In place of calculations or measurements, all entries below give a machine-learned model's estimate of what the named method would yield. Some random noise has been added.

Note on the Cr (bcc)/Si (111) interface with beryllium on the Si sublattice (remark: an idealized interface): solute segregation energy (energy with the dopant at its preferred interface site less that with it in the semiconductor) with ML-estimated r2SCAN meta-GGA is about -2.05 eV.
With exchange and correlation described by ML-estimated HSE06 hybrid DFT, the complex binding energy for neutral defects (energy released on pairing) for interstitial O next to interstitial vanadium in zinc-blende SiGe (F-43m, an ordered alloy) is about 0.6 eV.
Within the ML-estimated HSE06 hybrid DFT approximation, the interstitial trapping energy (energy before capture minus energy after, neutral charge states throughout) for the sodium interstitial attached to the GaV cluster in diamond-cubic germanium takes the value about 1.90 eV.
We consider an overlayer of Ir (111) on Pd₂Si (0001) (Fe2P structure) with 8.3e14 oxygen atoms per square centimetre at the buried interface (remark: this method has passed no lab check, and failed one on pairs that react), for which the ML-estimated r2SCAN+rVV10 work of separation (relaxed, with the impurity staying on whichever surface gives the lower energy) is 1.6 J/m2.
For the Sn (100)/CoSi₂ (111) (fluorite structure) stack with a sheet density of 1.4e15 aluminum atoms per cm² between the layers (remark: not checked against measurements), the film-substrate work of separation (including relaxation, with the impurity remaining on the surface where it is more stable) at the ML-estimated r2SCAN meta-GGA level of theory is 0.78 J/m2.
Property: E$_{b}$ (neutral defects, positive if bound); system: the Si-Ru pair (Si$_{\mathrm{Ge}}$–Ru$_{\mathrm{i}}$) in α-germanium; ML-estimated HSE06 hybrid DFT value: 0.4 eV.
